Estimates from a network trained on simulations for possibly hypothetical materials (not simulated directly).

At the ML-r2SCAN and r2SCAN+rVV10 level, CoGeS3 (Cc) shows a largest ωLO among the polar modes of 431 cm-1. At the ML-r2SCAN+rVV10 level, Co2CaO4 (Pbcm) shows a ferromagnetic stabilization energy relative to the lowest competing magnetic order of -14 meV per magnetic atom. According to ML-r²SCAN, GaZnB (P-3m1) has a plasmonic quality factor −ε1/ε2 at 633 nm of 0.88. At the ML-r²SCAN level, AlAuV2 (P4/mmm) shows a modulus of elasticity of 135 GPa. At the ML-r²SCAN level, a neutral Ti vacancy in Ti3SnRb2O9 (P6_3/m) (at the Ti-rich extreme) shows a ΔM_net of 0.34 μB. According to ML-r2SCAN+rVV10, Au4YSi2 (C2/m) has a reflectance at 633 nm of 55.2 %. At the ML-r²SCAN level, NiAu2Mn2 (Cm) shows a L* value of 79.3. At the ML-r2SCAN+U level, Nb4Co2Bi4Ba4O23 (C2/m) shows a spin-orbit-corrected formation energy per atom of -2.42 eV/atom. At the ML-PBEsol level, InCrLa3 (P6_3/mmc) shows a net spin moment of 0.001 μB/atom. At the ML-r²SCAN level, W2Zn3V4Mg3Hf9 (P-1) shows a ρλ figure of merit along the worst transport axis of 48.8 ×10⁻¹⁶ Ω m². According to ML-r2SCAN+rVV10 shifted to the HSE06 gap, Hg14H7N4O12Rb (P-1) has a limiting efficiency of a 0.5-micrometre-thick solar cell based on the direct absorption spectrum of 9.2 %. At the ML-r²SCAN level, ZrSr3O5 (P6_3/mmc) shows a predicted direct band gap of 2.62 eV. According to ML-r²SCAN, Sr24Si40AgIr7 (P-42m) has an Im ε_inter at ħω = 3 eV of 12.2. At the ML-r2SCAN+rVV10 shifted to the HSE06 gap level, KCs2P (P6_3/mmc) shows a real part of the refractive index at 589 nm with the electric field perpendicular to c of 2.56. At the ML-r²SCAN level, Co2ZnAl (P4/mmm) shows a C13 of 104 GPa. According to ML-r²SCAN, PdNa2O3 (Fddd) has a speed of sound (transverse waves) of 3.62 km s⁻¹. At the ML-r²SCAN level, Na2MgO4H4 (Pna2_1) shows a hole DOS mass mdh of 12.7 m_e. At the ML-HSE06+D3 level, Bi8K6Te2S3 (C2/m) shows a net spin moment of 0.000 μB/atom. At the ML-vdW-DF3-opt2 level, Pd2Te (P4/nmm) shows a V/N of 18.9 Å^3/atom. According to ML-r2SCAN+rVV10, NiCaBa (C2/m) has a plasmonic quality factor −ε1/ε2 at 633 nm of 0.25. At the ML-r²SCAN level, Pt12CuHf2 (Imma) shows an Im ε_inter at ħω = 1.5 eV of 31.6. According to ML-r²SCAN, Zr2Ni12P7 (Pmc21) has an elastic anisotropy index Aᵁ of 0.073. At the ML-r²SCAN level, Ag2Cu5Rh (I4/mmm) shows an Im ε_inter at ħω = 5 eV of 5.21. At the ML-r²SCAN level, Sn3Sr9P2 (P-3m1) (absolute temperature 300 K) shows a v_median of heat-carrying phonons of 1.76 km s⁻¹.